hafnium(IV) nitride in No. 176 was studied in ML-r2SCAN shifted to the HSE06 gap, where its refractive index at 589 nm (across c) equals 2.82.